These calculated values have been blurred a little, so none is exact

We ran approximate HSE06 on the Zn_Al substitutional defect and Si occupying one Al site side by side in α-Al2O3 and found that its binding energy associated with Si_Al(+1) + Zn_Al(0) → Si_Al–Zn_Al(+1) is -0.08 eV.
When the Sn_In-V_In complex in InGaZnO4 in P2/m (an ordered alloy) is calculated with approximate HSE06, the binding energy (positive if they attract) (Sn_In(+1) + v_In(-3) → Sn_In–v_In(-2)) is 1.25 eV.
We ran approximate HSE06 on a nearest-neighbor pair of Mg on the Ga site and Al in place of one Ga atom in beta-Ga2O3 and found that its binding energy (attraction positive) for Al_Ga(0) + Mg_Ga(0) → Al_Ga–Mg_Ga(0) is -0.25 eV.
When a complex of a Zr_Hf substitution and a missing oxygen atom in monoclinic HfO2 in P21/c is calculated with approximate HSE06, the pair binding energy (Zr_Hf(0) + v_O(0) → Zr_Hf–v_O(0)) is 0.19 eV.
We ran approximate HSE on the complex formed by a vanadium-for-Si substitution and a vacancy on the C sublattice in 4H-SiC and found that its binding energy E_b (energy cost of separating the pair) for neutral pair from neutral constituents is 2.46 eV.
When Al on Si's site next to Mg on Si's site in α-quartz SiO2 is calculated with approximate HSE06 (remark: the host may rearrange around Al_Si–Mg_Si(0); the host may rearrange around Mg_Si(0)), the defect-pair binding energy for Al_Si(0) + Mg_Si(0) → Al_Si–Mg_Si(0) is 2.37 eV.
We ran approximate HSE06 on a vacancy on the Mg site beside N replacing an O atom in MgO in Fm-3m (remark: N_O–v_Mg can rearrange into a lower defect) and found that its complex binding energy, N_O(-1) + v_Mg(-2) → N_O–v_Mg(-3) is -1.74 eV.
When a single Y atom replacing Hf as a nearest neighbour of an empty O lattice site in HfZrO4 in Pc (an ordered alloy) is calculated with approximate HSE06, the pair binding energy for a Fermi level at the conduction band's bottom is -0.26 eV.
We ran approximate HSE06 on Pt in place of one Si atom paired with Sn in place of one Si atom in diamond cubic Si in Fd-3m and found that its binding energy (positive if they attract) (Pt_Si(+1) + Sn_Si(0) → Pt_Si–Sn_Si(+1)) is 0.25 eV.
We ran approximate HSE06 on the Al_Ga-P_N complex in α-GaN and found that its binding energy (positive if they attract) (Al_Ga(0) + P_N(0) → Al_Ga–P_N(0)) is -0.06 eV.
When oxygen substituting for nitrogen paired with oxygen at a nitrogen site in wurtzite AlN is calculated with approximate HSE06, the binding energy associated with O_N(+1) + O_N(+1) → O_N–O_N(+2) is -0.48 eV.
We ran approximate HSE06 on the first-neighbour pair formed by Si occupying one Zr site and a single Cl atom replacing O in monoclinic ZrO2 (remark: the host may rearrange around Cl_O–Si_Zr(+3)) and found that its defect-pair binding energy for Cl_O(+2) + Si_Zr(+1) → Cl_O–Si_Zr(+3) is 1.26 eV.